Learned estimates of DFT results for possibly hypothetical materials (not calculations)

Calculations on K(110) on a rutile-structured TiO₂(110) substrate with ML-r2SCAN+rVV10 with HSE06 band edges yield an n-SBH of 0.31 eV.
With ML-r2SCAN+rVV10 with HSE06 band edges, we obtain for Zn(0001) on a Nb₂O₅(111) substrate an n-SBH of 0.48 eV.
With ML-r2SCAN+rVV10 with HSE06 band edges, we obtain for Ni(001) on BaO-ended BaSnO3(001) (cubic perovskite structure) an n-SBH of -0.28 eV.
With ML-r2SCAN+rVV10 with HSE06 band edges, we obtain for Ir(001) on a BaO(110) substrate an n-SBH of 1.04 eV.
Calculations on Fe(110) on a B₂O₃(01−11) substrate with ML-r2SCAN+rVV10 with HSE06 band edges yield an n-SBH of 3.29 eV.
Calculations on Au(001) on a LaPO₄(010) substrate with ML-r2SCAN+rVV10 with HSE06 band edges yield an n-SBH of 4.28 eV.
Calculations on Cu₃Au(111) on a SrF₂(110) substrate with ML-r2SCAN+rVV10 with HSE06 band edges yield an n-SBH of 4.25 eV.
With ML-r2SCAN+rVV10 with HSE06 band edges, we obtain for Ni(111) on a NaCl(001) substrate an n-SBH of 2.73 eV.
With ML-r2SCAN+rVV10 with HSE06 band edges, we obtain for Sr(111) on Al2O3(100) (β-gallia structure) an n-SBH of 1.06 eV.
With ML-r2SCAN+rVV10 with HSE06 band edges, we obtain for K(110) on HfO2(−111) (baddeleyite structure) an n-SBH of 0.71 eV.
Calculations on Ir(001) on a Li₃PO₄(110) substrate with ML-r2SCAN+rVV10 with HSE06 band edges yield an n-SBH of 4.92 eV.
Calculations on Re(0001) on a Sb₂O₃(100) substrate with ML-r2SCAN+rVV10 with HSE06 band edges yield an n-SBH of 1.18 eV.